These calculated values have been blurred a little, so none is exact

monoclinic HfO2 (P21/c), C on O's site next to N on O's site by approximate HSE06 hybrid DFT (remark: a level of C_O–N_O may be missing) => transition level above valence band (+3/+2) 2.64 eV
InGaZnO4 (P2/m), N on O's site next to Zn on Ga's site, an ordered alloy by approximate HSE06 hybrid DFT (remark: the host may rearrange around N_O–Zn_Ga(+4); N_O–Zn_Ga(+4) may not be converged; N_O–Zn_Ga(+3) may not be converged) => transition level above valence band (+4/+3) 0.53 eV
beta-Si3N4 (P63/m), B on Si's site next to B on Si's site by approximate HSE06 hybrid DFT => transition level above valence band (-1/-2) 1.7 eV
zinc monoxide, v<sub>Zn</sub>-Si<sub>Zn</sub> by approximate HSE06 hybrid DFT => transition level above valence band (+1/0) 0.62 eV